{"compound": "CaSn2O3", "space_group": "#63", "system": "(100) surface plane", "method": "ML-r²SCAN+rVV10", "ionisation energy [eV]": 4.94}
{"compound": "Ge2SiAs3", "space_group": "#12", "system": "Cr_As", "method": "ML-DD-RSH-CAM", "remark": "further charges may be stable", "trap level Et − Ev (+/0) [eV]": 0.01}